# Predictions of a model fitted to DFT for possibly hypothetical materials (not simulated directly)

- CuAu8Ga2 (space group P4/mmm), (113) surface: ML-RPBE OH adsorption energy using the revised PBE functional of Hammer, Hansen and Nørskov 0.2 eV
- GaPSb (Sb fraction 0.3125)–ZnMgS (Zn fraction 0.0625) heterointerface on a (001) ZnSe substrate: ML-HSE06 with spin–orbit coupling (remark: this method failed a lab check) valence band step from the second layer to the first layer 2.5 eV
- monoclinic PuAl<sub>3</sub>GaF<sub>15</sub> (space group P2<sub>1</sub>/c, no. 14): ML-HSE06 high-frequency dielectric constant 2.1
- monoclinic Ba<sub>5</sub>Si<sub>2</sub>N<sub>6</sub> (space group C2/m, no. 12): ML-r2SCAN m<sub>e</sub>* 0.8 m_e
- amorphous Si<sub>32.8</sub>B<sub>4.5</sub>O<sub>43.9</sub>N<sub>18.8</sub>: ML-r2SCAN with HSE06's shift (remark: a learned potential made the glass; this method failed a lab check) predicted Tauc optical gap 5.5 eV
- Rb8Th4O3 (space group I4/mmm), (103) surface: ML-PBEsol surface formation energy 0.2 J m⁻²
- monoclinic Ba<sub>9</sub>As<sub>10</sub>O<sub>33</sub> (space group P2/c, no. 13): ML-r2SCAN and HSE06 static dielectric constant 11
- In(101)/ML SnS contact: ML-r2SCAN+rVV10 with HSE06 band edges (remark: this method failed a lab check) barrier height Φ<sub>Bn</sub> 0.8 eV
- (211) tetragonal MnAg<sub>4</sub> surface (space group I4/m, no. 87): ML-r2SCAN workfunction 4.2 eV
- triclinic V<sub>9</sub>Fe<sub>3</sub>B<sub>4</sub>O<sub>33</sub> (space group P-1, no. 2): ML-r2SCAN and HSE06 static dielectric constant 12
- stack of two YCl<sub>3</sub> monolayers: ML-r2SCAN+rVV10 (remark: this method failed a lab check) work of adhesion 0.15 J m⁻²
- orthorhombic Co<sub>3</sub>SiN<sub>4</sub> (space group Pmn2<sub>1</sub>, no. 31): ML-HSE06 predicted electronic band gap 0.8 eV
- HgPuH2Cl8 (space group P4/mbm): ML-r2SCAN+rVV10 predicted electronic band gap 1.1 eV
- a-Sc<sub>0.7</sub>Ta<sub>0.3</sub>O<sub>1.8</sub>/4H-SiC: ML-r2SCAN with hybrid band edges (remark: a learned potential made the glass; this method failed a lab check) conduction band step from the semiconductor to the insulator 0.5 eV
- tetragonal CdGaGeF (space group P4/nmm, no. 129): ML-r2SCAN bulk modulus B 57 GPa
- monoclinic P<sub>14</sub>H<sub>10</sub>O<sub>6</sub>U (space group C2/m, no. 12): ML-r2SCAN and r2SCAN+rVV10 high-frequency dielectric constant 3.9